Surrogate-model predictions for real and hypothetical materials:

Task: estimate the ML-r2SCAN, quasi-harmonic to first order result for trigonal InSi₁₈As₆ (P3̄1m, #162).
Answer: mean linear thermal expansion at 300 K by r2SCAN 9.2 10⁻⁶/K

Task: estimate the ML-r2SCAN+rVV10 result for monoclinic CaSr₄Ba₇ (C2/m, #12).
Answer: mean linear thermal expansion at 300 K 18.8 ppm/K

Q: What does ML-r2SCAN meta-GGA give for tetragonal ordered La₃Sn₀.₅Ge₀.₅N (P4₂/mmc, #131)?
A: The mean linear thermal expansion at 300 K is 9.7 ppm/K.

Task: estimate the ML-r2SCAN, quasi-harmonic to first order result for cubic AlSc₃C (Pm3̄m, #221).
Answer: mean linear thermal expansion at 300 K by r2SCAN 7.4 10⁻⁶/K

Q: What does ML-r2SCAN, quasi-harmonic to first order give for orthorhombic Ca₆Sr₃Te₂S₁₁ (Immm, #71)?
A: The mean linear thermal expansion at 300 K by r2SCAN is 15.2 10⁻⁶/K.

Q: What does ML-r2SCAN, quasi-harmonic to first order give for monoclinic Sr₂SiO₄ (distrontium silicate) (P2₁/c, #14)?
A: The mean linear thermal expansion at 300 K by r2SCAN is 11.2 10⁻⁶/K.

Q: What does ML-r2SCAN, quasi-harmonic to first order give for Pr2BiO2 (I4/mmm)?
A: The mean linear thermal expansion at 300 K by r2SCAN is 12.2 10⁻⁶/K.

Task: estimate the ML-r2SCAN, quasi-harmonic to first order result for monoclinic Nb₅O₉ (Cm, #8).
Answer: mean linear thermal expansion at 300 K by r2SCAN 4.0 10⁻⁶/K

Task: estimate the ML-r2SCAN meta-GGA result for orthorhombic Ni₃VMgYB (Pmmn, #59).
Answer: mean linear thermal expansion at 300 K 10.4 ppm/K

Q: What does ML-r2SCAN meta-GGA give for cubic Ru₇Sc₆Ge₁₆ (Fm3̄m, #225)?
A: The mean linear thermal expansion at 300 K is 10.9 ppm/K.

Q: What does ML-r2SCAN, quasi-harmonic to first order give for cubic NiCoFe₆ (Pm3̄, #200)?
A: The mean linear thermal expansion at 300 K by r2SCAN is 10.8 10⁻⁶/K.

Task: estimate the ML-r2SCAN+rVV10, quasi-harmonic to first order result for tetragonal BiMg₆SbTe₄ (P4/mmm, #123).
Answer: mean linear thermal expansion at 300 K by r2SCAN 16.3 10⁻⁶/K

Task: estimate the ML-r2SCAN meta-GGA result for Mo3Co3C (Fd-3m).
Answer: mean linear thermal expansion at 300 K 8.0 ppm/K

Q: What does ML-r2SCAN meta-GGA give for cubic Lu₂Sr₉Ba₂O₁₄ (I4̄3d, #220)?
A: The mean linear thermal expansion at 300 K is 12.3 ppm/K.

Task: estimate the ML-r2SCAN+rVV10 result for rhombohedral MoOS (R3m, #160).
Answer: mean linear thermal expansion at 300 K 6.6 ppm/K

Task: estimate the ML-r2SCAN, quasi-harmonic to first order result for orthorhombic BeCoSc₄ (Pmc2₁, #26).
Answer: mean linear thermal expansion at 300 K by r2SCAN 10.5 10⁻⁶/K